| formula | space group | case | method | result |
|---|---|---|---|---|
| LiMgBF$_6$ | P4$_2$nm, #102 | - | ML-DFT (r2SCAN) | cohesion energy 5.02 eV/atom |
| ScFe$_4$P$_2$ | P4$_2$/mnm, #136 | - | ML-DFT (r2SCAN) | ρ$_{0λ}$ product 17.9 ×10⁻¹⁶ Ω m² |
| Na$_2$CaAlF$_7$ | Imma, #74 | - | ML-DFT (r2SCAN) | sum of IR intensities 2648 km/mol |
| Gd$_3$ReO$_7$ | C222$_1$, #20 | - | ML-DFT (r2SCAN) | energy offset ΔE to the next same-spin valence band 0.071 eV |
| Ta$_6$MnAl$_6$ | R-3m, #166 | - | ML-DFT (r2SCAN) | ε$_2$^inter(0.5 eV) 67 |
| Ta$_3$Cr$_2$Ru | P4/mmm, #123 | - | ML-DFT (r2SCAN) | ε$_2$^inter(0.75 eV) 33.0 |
| Ni$_7$Ag$_5$ | C2/m, #12 | - | ML-DFT (r2SCAN) | d ln μ/d ln V of the magnetic moment μ 0.93 |
| LiCa(NH$_3$)$_2$(BH$_4$)$_3$ | P6$_3$/m, #176 | - | ML-DFT (r2SCAN) | zone-center wavenumber ν$_{LO}$ of the highest longitudinal mode 3231 cm^-1 |
| Ca$_3$Mg$_3$V$_4$O$_{16}$ | P2$_1$/c, #14 | at 300 K | ML-DFT (r2SCAN) | percent 4-phonon contribution to τ⁻¹ of heat-carrying phonons 7.4 |
| Ba$_2$MgCu$_2$Zn | Ibam, #72 | - | ML-DFT (r2SCAN) | r.m.s. Fermi speed 4.13 ×10⁵ m/s |
| CaZrTeO$_6$ | P-31c, #163 | - | ML-DFT (r2SCAN) | predicted band-gap deformation potential dE_g/d ln V -2.37 eV |
| Ca2GaGe | P21/m | - | ML-DFT (r2SCAN) | best-axis ρλ 19.8 ×10⁻¹⁶ Ω m² |